Machine-learning estimates, not calculations

orthorhombic Fe3Al2Si4(001) covered by fcc Rh(111) was studied in ML-predicted r2SCAN+rVV10, where its work of separation equals 5.06 J/m².